Estimates, from a fitted model

For each compound: ML-estimated enthalpy of formation [eV per atom]; ML-estimated Debye temperature [kelvins]; ML-estimated bulk modulus [GPa]; ML-estimated thermal conductivity [W m⁻¹ K⁻¹]
intermetallic Y2Pt: -0.94 200 80 4.7
potassium gadolinium oxide KGdO2: -3.00 370 80 4.8
Br3N: 0.20 120 8.0 1.3
molybdenum monocarbide (MoC) (P-6m2): -0.21 780 360 140
Ti5Ge4: -0.73 440 140 3.7
hafnium sulfide Hf2S3: -1.77 310 90 16
TeRu2: -0.12 250 150 9
NaGeNO: -1.25 480 80 9
Y3NbBr5Cl9: -2.04 160 16 0.8
intermetallic Mn7Zn: -0.06 410 110 7.7
RbSrNb2O6F: -3.07 360 71 1.5
cesium cadmium nitride CsCdN: 0.05 170 30 2.5
gadolinium iodide GdI4: -1.34 110 14 0.75
scandium bromide (ScBr3): -1.99 170 15 1.7
vanadium gallium oxide VGaO4: -2.29 510 110 3.9
intermetallic Yb5Zn3Bi6: -0.68 150 45 1.1
LuAu2: -0.82 220 120 59
intermetallic Sn2Ga: -0.05 200 52 34
AlSBr7: -0.62 120 8 0.9
GaAsF6: -2.37 270 17 2.0
Ba3BiP3O12: -2.82 320 63 1.4
intermetallic NaZn2: -0.06 260 37 49
Ca2Sc3Ge2Cl9O33: -0.99 330 30 1.9
Si11Pd: -0.09 510 110 19
CeGe6Na3P9Sb: -0.39 310 45 2.7
thallium difluorophosphate (TlPO2F2): -2.32 200 21 0.8
thallium telluride Tl4Te5: -0.20 110 21 0.48
OGe: -1.41 380 40 6.4
V7Se6: -0.86 330 90 4.2
Bi2Fe3I11Te2: -0.35 110 15 0.56
neodymium lead oxide Nd2PbO5: -2.76 350 140 2.4
magnesium boride Mg2B3: -0.19 910 120 90